Output of a DFT surrogate for real and hypothetical materials.

At the ML-r²SCAN+rVV10 level, a neutral missing Cd atom (V_Cd) in ordered Hg₀.₂₅Cd₀.₇₅Se (P-43m, #215) (Cd-rich) shows a change of net moment of 0.0 μB.
At the ML-r²SCAN+rVV10 level, a neutral Cs vacancy in CsAlTe3 (P21/c) (Cs-rich) shows a change of net moment of 0.9 μB.
According to ML-r²SCAN, a neutral missing Ba atom (V_Ba) in BaFe₂P₂ (I4/mmm, #139) (Ba-rich) has a change of net moment of 0.0 μB.
At the ML-r²SCAN level, a neutral missing Si atom (V_Si) in RuSiY (Pnma, #62) (Si-rich) shows a change of net moment of 0.0 μB.
At the ML-r²SCAN level, a neutral missing S atom (V_S) in GeNi₂S₃ (Imm2, #44) (S-rich) shows a change of net moment of 0.0 μB.
According to ML-r²SCAN+rVV10, a neutral missing Na atom (V_Na) in As₃Na₆NbO (P2₁3, #198) (Na-rich) has a change of net moment of 0.9 μB.
According to ML-r²SCAN, a neutral missing Cu atom (V_Cu) in CuRh₂ (P4/mmm, #123) (Cu-rich) has a change of net moment of 0.0 μB.
At the ML-r²SCAN level, a neutral missing S atom (V_S) in AgF₁₄S₄Y₃ (P4/mmm, #123) (S-rich) shows a change of net moment of 0.0 μB.
According to ML-r²SCAN, a neutral Mn vacancy in MnGe2 (Pnma) (Mn-rich) has a change of net moment of 2.9 μB.
According to ML-r²SCAN, a neutral Hf vacancy in Hf6Pd7B16 (Fm-3m) (Hf-rich) has a change of net moment of 0.0 μB.
At the ML-r²SCAN level, a neutral Hg vacancy in AcHg2 (Imma) (Hg-rich) shows a change of net moment of 0.0 μB.
At the ML-r²SCAN level, a neutral missing Lu atom (V_Lu) in LaLu₇O₁₂ (I2₁2₁2₁, #24) (Lu-rich) shows a change of net moment of 1.0 μB.
At the ML-r²SCAN level, a neutral missing O atom (V_O) in As₂AuIn₂MnO₂ (Cm, #8) (O-rich) shows a change of net moment of 0.0 μB.
At the ML-r²SCAN level, a neutral missing vanadium atom (Va_V) in BCCo₇V₂ (I2₁2₁2₁, #24) (V-rich) shows a change of net moment of 1.9 μB.
At the ML-r²SCAN level, a neutral missing Y atom (V_Y) in Pd₂₀Si₆Y₃ (Fm-3m, #225) (Y-rich) shows a change of net moment of 0.0 μB.
At the ML-r²SCAN level, a neutral missing O atom (V_O) in Fr₂O₇Se₂ (C2/c, #15) (O-rich) shows a change of net moment of 0.0 μB.
According to ML-r²SCAN, a neutral missing O atom (V_O) in Ga₂OZr₅ (I4/mcm, #140) (O-rich) has a change of net moment of 0.0 μB.
According to ML-r²SCAN, a neutral Zr vacancy in Ba3Zr2O7 (Cmcm) (Zr-rich) has a change of net moment of 0.3 μB.
According to ML-r²SCAN, a neutral missing Sr atom (V_Sr) in In₄IrSr (Pmma, #51) (Sr-rich) has a change of net moment of 0.0 μB.
According to ML-r²SCAN, a neutral missing O atom (V_O) in AlIr₂O₆ (Cmmm, #65) (O-rich) has a change of net moment of 0.0 μB.
According to ML-r²SCAN+rVV10, a neutral O vacancy in S2O5 (P21/c) (O-rich) has a change of net moment of 0.0 μB.
According to ML-r²SCAN, a neutral missing Sc atom (V_Sc) in LaScO₃ (lanthanum scandate) (R-3c, #167) (Sc-rich) has a change of net moment of 1.0 μB.
According to ML-r²SCAN, a neutral Sb vacancy in Sc4SnCSb (Cmcm) (Sb-rich) has a change of net moment of 0.2 μB.
At the ML-r²SCAN level, a neutral missing Bi atom (V_Bi) in Bi₁₂SiO₂₀ (bismuth silicon oxide) (I23, #197) (Bi-rich) shows a change of net moment of 1.0 μB.